* orthorhombic BaCaMnSe3 (barium calcium manganese selenide) [Cmcm, orthorhombic]: ML-r2SCAN+rVV10 hole mass 3.05 m_e
* cubic ordered Ba2Sn0.5Ge0.5O4 [F-43m, cubic]: ML-DFT-r2SCAN hole mass 3.5 m_e
* monoclinic LiRhCl4 (lithium rhodium chloride) [P2/m, monoclinic]: ML-r2SCAN+rVV10 hole mass 2.77 m_e
* orthorhombic LiTiVO4 (lithium titanium vanadium oxide) [Imma, orthorhombic]: ML-DFT-r2SCAN hole mass 4.7 m_e
* monoclinic C14Si5 [Cm, monoclinic], carriers: holes: ML-HSE06 with spin-orbit coupling where it matters, averaged at 300 K mean hole mass in HSE06 0.66 mₑ
* monoclinic C15H18O3S [P2_1, monoclinic]: ML-r2SCAN+rVV10 hole mass 11.1 m_e
* tetragonal GeMnRb2S4 [I-4, tetragonal]: ML-r2SCAN+rVV10 hole mass 6.2 m_e
* LiBa2IO6 [Fm-3m]: ML-DFT-r2SCAN hole mass 2.58 m_e
* Li2InLuTe4 [I-4]: ML-r2SCAN+rVV10 hole mass 0.83 m_e
* monoclinic Br8Ge3Li2 [C2/m, monoclinic]: ML-r2SCAN+rVV10 hole mass 1.52 m_e
* IrScAs2O7 [C2]: ML-DFT-r2SCAN hole mass 3.9 m_e
* orthorhombic Mg4ZnCdF12 (magnesium zinc cadmium fluoride) [Cmmm, orthorhombic]: ML-DFT-r2SCAN hole mass 5.9 m_e
* orthorhombic Ba9N5P [Imm2, orthorhombic]: ML-r2SCAN+rVV10 hole mass 1.34 m_e
* orthorhombic Cl2K2N2O4Pd [Cmce, orthorhombic]: ML-DFT-r2SCAN hole mass 2.99 m_e
* trigonal Ba3NiFe2O9 (barium nickel iron oxide) [P3m1, trigonal]: ML-r2SCAN+U hole mass 4.0 m_e
* monoclinic LaZrTa3O11 (lanthanum zirconium tantalum oxide) [C2, monoclinic]: ML-DFT-r2SCAN hole mass 2.84 m_e